YRh5 on c-BN(110) | ML-r²SCAN with HSE06 band edges (remark: this method failed a lab check) | Ec − EF at the interface: 2.8 eV